Surrogate-model predictions

estimated HSE06 predicts that Te occupying one O site in the first coordination shell of Lu occupying one Hf site in HfZrO4 (space group Pc) (an ordered alloy) (remark: shallow levels aren't counted) has a -1/-3 level relative to the VBM of 5.32 eV. ML-hybrid DFT (HSE06) predicts that K at the Si position adjacent to vanadium at the Si position in 4H-silicon carbide (remark: shallow levels aren't counted) has a (+/0) defect level above the top of the valence band of 0.59 eV. ML-HSE06 predicts that a single Sn atom replacing Hf immediately neighbouring N occupying one O site in monoclinic HfO2 (remark: shallow levels aren't counted) has a (+4/+3) level measured from the valence band maximum of 1.08 eV. ML-predicted HSE06 predicts that one P atom in place of a host Zn atom next to Mg on the Zn sublattice in InGaZnO4 (space group P2/m) (an ordered alloy) (remark: shallow levels aren't counted) has a thermodynamic +3/+1 level above the valence band of 2.3 eV. ML-estimated HSE06 predicts that a nearest-neighbor pair of an extra, interstitial Be atom and As substituting for O in β-Ga2O3 (remark: shallow levels aren't counted) has a transition level for +7/+5 relative to the VBM of 0.61 eV. ML-HSE06 gives a carbon atom occupying a silicon site paired with scandium in place of one silicon atom in diamond cubic Si (space group Fd-3m) (remark: shallow levels aren't counted) a ε(0/-1) referenced to the valence band edge of 0.28 eV. ML-HSE06 gives the first-neighbour pair formed by the Zn_Sc substitutional defect and Fe at an interstitial site in bixbyite Sc2O3 (remark: shallow levels aren't counted) a -1/-3 charge-state transition energy above the VBM of 5.49 eV. ML-predicted HSE06 gives the Cl_Se-Fe_i complex in 2H-WSe2 (space group P63/mmc) (remark: shallow levels aren't counted) a +3/+2 charge-state transition energy above the VBM of 0.03 eV.